crystal	method	remark	Schottky barrier to the valence band [eV]
LaSi contact to SiGe(100)	ML-r²SCAN with HSE06 band edges	this method failed a lab check	0.58
CoSi2 on β-Ga2O3(001)	ML-r²SCAN with HSE06 band edges	this method failed a lab check	3.93
V<sub>3</sub>Sn contact to 4H-SiC(0001)	ML-r²SCAN with HSE06 band edges	this method failed a lab check	2.20
Rh2Sb on Ge(110)	ML-r²SCAN with HSE06 band edges	this method failed a lab check	0.02